Estimated by a model fitted to DFT

[ML-estimated r2SCAN] MgO (Fm-3m), Ni_Mg–V_Mg pair with charge -1, rock-salt: rate-limiting migration barrier = 2.09 eV
[surrogate HSE06] Sc2O3 (Ia-3), interstitial S atom in the 0 charge state, bixbyite: migration energy = 1.48 eV
[ML-estimated HSE06] diamond, O in place of one C atom paired with a Fe_i interstitial: energy released by the reaction O_C(+1) + Fe_i(+1) → O_C–Fe_i(+2) = 1.37 eV
[estimated HSE06] CuAu-I ordered InGaAs2, Cu at an interstitial site paired with Li on the Ga sublattice at nearest-neighbour distance, an ordered alloy: binding energy when E_F lies at the conduction band's bottom = 0.96 eV
[ML-predicted HSE06] h-BN (P63/mmc), B-site Y adjacent to an interstitial vanadium atom: pair binding energy for neutral defects (positive = bound) = 1.75 eV
[estimated r2SCAN] bixbyite Y2O3, +2 state of Cd interstitial: energy barrier for diffusion (excluding formation) = 0.94 eV
[estimated HSE06] zinc-blende AlAs (F-43m), N replacing an As atom paired with a Li atom at an interstitial site: stabilization energy of the pair in N_As(0) + Li_i(+1) → N_As–Li_i(+1) = -0.07 eV
[estimated HSE06] monoclinic ZrO2, Sn substituting for Zr adjacent to interstitial Be: Fermi-level-dependent binding energy at the host's own trapped hole's level = 0.12 eV
[surrogate HSE06] zinc-blende CdTe, As substituting for Cd as a nearest neighbour of a single Cl interstitial (remark: shallow levels aren't counted): distance of the +2/0 level below the conduction band = 1.22 eV
[estimated HSE06] monoclinic HfO2, Na on Hf's site next to interstitial O: binding energy (positive if they attract) (Na_Hf(-3) + O_i(-2) → Na_Hf–O_i(-5)) = -0.66 eV
[ML-estimated HSE06] diamond cubic Si, Au on the Si sublattice and Pd on the Si sublattice on neighbouring sites (remark: shallow levels aren't counted): -1/-2 level relative to the VBM = 1.08 eV
[surrogate HSE06] Hf0.5Zr0.5O2 in hafnia's polar orthorhombic form, with Hf and Zr in alternate (001) planes, Mn_Zr-Co_i pair: pair binding energy (Mn_Zr(-3) + Co_i(-1) → Mn_Zr–Co_i(-4)) = 0.52 eV
[ML-HSE06] A-La2O3, W on the La site next to a missing O atom: binding energy (positive if they attract) (W_La(-3) + v_O(0) → W_La–v_O(-3)) = 1.22 eV
[ML-predicted HSE06] β-Ga2O3 (C2/m), Sr on Ga's site next to interstitial O: pair binding energy at total charge -3 = 0.07 eV
[ML-HSE06] alpha-quartz SiO2 (P3221), O on the Si site paired with Zn at a Si site: charge-conserving binding energy for O_Si(0) + Zn_Si(-1) → O_Si–Zn_Si(-1) = 2.24 eV
[ML-estimated HSE06] zinc-blende GaP, Li_Ga-Cu_i pair: fixed-charge binding energy (q = 0) = 1.05 eV
[surrogate r2SCAN] zircon, ZrSiO4, Br on interstitial sites with charge +1: diffusion barrier = 0.31 eV
[estimated HSE06] InGaZnO4 (P2/m), O occupying one Zn site and Lu occupying one Ga site on neighbouring sites, an ordered alloy (remark: shallow levels aren't counted): transition level above valence band (0/-1) = 2.73 eV
[ML-estimated HSE06] wurtzite GaN, one Be atom in place of a host Ga atom in the first coordination shell of one Co atom in an interstitial position: binding energy of the complex formed via Be_Ga(-1) + Co_i(+2) → Be_Ga–Co_i(+1) = 1.86 eV
[estimated HSE06] molybdenite (MoS2) (P63/mmc), nearest-neighbor pair of a Ge_Mo substitution and substitutional C on the S sublattice (remark: shallow levels aren't counted): -1/-2 ionization level above the VBM = 0.92 eV
[ML-estimated HSE06] bulk 2H-WSe2, nitrogen on the selenium site paired with silicon on the tungsten site (remark: shallow levels aren't counted): transition level above valence band (0/-1) = 0.31 eV
[ML-estimated HSE06] cuprite Cu2O, interstitial K atom with Zn substituting for Cu as its nearest neighbour: binding energy with pair and constituents neutral = 0.83 eV
[surrogate HSE06] anatase TiO2 (I41/amd), Nb_Ti substitution next to substitutional Se on the O sublattice: stabilization energy of the pair in Nb_Ti(+1) + Se_O(0) → Nb_Ti–Se_O(+1) = -0.11 eV
[estimated HSE06] β-Si3N4, Ag on Si's site next to Sb on Si's site: defect-pair binding energy for Ag_Si(-1) + Sb_Si(+1) → Ag_Si–Sb_Si(0) = 0.92 eV
[ML-HSE06] Al2O3 (R-3c), -3 state of Zn_Al + V_Al complex, corundum: migration barrier = 2.37 eV
[ML-HSE06] rutile SnO2, F_O substitutional defect and one Sc atom in place of a host Sn atom side by side (remark: shallow levels aren't counted): +1/0 level below the conduction band minimum = 2.36 eV
[ML-HSE06] zinc monoxide (ZnO) (P6_3mc), interstitial vanadium diffusion, wurtzite, neutral charge state: migration barrier = 1.02 eV
[ML-estimated HSE06] 4H-SiC, nearest-neighbour configuration of In at a site normally held by C and Ti substituting for Si (remark: shallow levels aren't counted): thermodynamic +2/+1 level above the valence band = 0.35 eV
[ML-estimated HSE06] α-Ge, nearest-neighbour pair of the Bi-on-Ge substitution and a single Na interstitial: pair binding energy for a Fermi level at mid-gap = -0.26 eV
[estimated HSE06] zinc-blende InP, Fe on In's site next to interstitial Mn (remark: shallow levels aren't counted): transition level for +2/+1 relative to the VBM = 0.15 eV
[ML-estimated HSE06] ZB GaAs, first-neighbour pair formed by Ag occupying one Ga site and Sb at a site normally held by Ga: binding energy in the neutral charge state = 2.98 eV
[estimated r2SCAN] CoSi2 (Fm-3m), F_Co bound to a nearest-neighbour Co vacancy, fluorite-type: long-range migration barrier = 3.08 eV